{"compound": "hexagonal close-packed Os(10-11)/cubic CaO(100) interface", "method": "ML-r2SCAN+rVV10", "remark": "this method failed a lab check", "work of separation [J m⁻²]": 1.2}
{"compound": "tetragonal Mo2N(101)/antifluorite Na2Te(111) interface", "method": "ML-r2SCAN+rVV10", "remark": "this method failed a lab check", "work of separation [J m⁻²]": 1.2}
{"compound": "cubic SiC2N4(100)/monoclinic ZnV2O6(10-1) interface", "method": "ML-r2SCAN+rVV10", "remark": "this method failed a lab check", "work of separation [J m⁻²]": 1.1}
{"compound": "FeSi-type PdGa(100)/cubic Rb2PbCl6(111) interface", "method": "ML-r2SCAN+rVV10", "remark": "this method failed a lab check", "work of separation [J m⁻²]": 1.0}
{"compound": "trigonal BeF2(10-10)/orthorhombic Si2CN4(100) interface", "method": "ML-r2SCAN+rVV10", "remark": "this method failed a lab check", "work of separation [J m⁻²]": 1.6}
{"compound": "cubic CaTe(100)/cubic ZnGa2O4(100) interface", "method": "ML-r2SCAN+rVV10", "remark": "this method failed a lab check", "work of separation [J m⁻²]": 1.3}
{"compound": "tetragonal MoO2(100)/rhombohedral Bi(0001) interface", "method": "ML-r2SCAN+rVV10", "remark": "this method failed a lab check", "work of separation [J m⁻²]": 0.4}
{"compound": "P21/c La2SiO5(010) on P4/mmm TiAl(101)", "method": "ML-r2SCAN+rVV10", "remark": "this method failed a lab check", "work of separation [J m⁻²]": 1.4}
{"compound": "Fd-3m LuIr2(111) on I-43m Li3NbO4(110)", "method": "ML-r2SCAN+rVV10", "remark": "this method failed a lab check", "work of separation [J m⁻²]": 1.9}
{"compound": "α-Co2Si(100)/wolframite-type InNbO4(010) interface", "method": "ML-r2SCAN+rVV10", "remark": "this method failed a lab check", "work of separation [J m⁻²]": 2.3}
{"compound": "orthorhombic PdSi(011)/pyroxene-type BiGaO3(100) interface", "method": "ML-r2SCAN+rVV10", "remark": "this method failed a lab check", "work of separation [J m⁻²]": 1.9}
{"compound": "tetragonal BaWO4(001)/orthorhombic KCuO2(010) interface", "method": "ML-r2SCAN+rVV10", "remark": "this method failed a lab check", "work of separation [J m⁻²]": 0.3}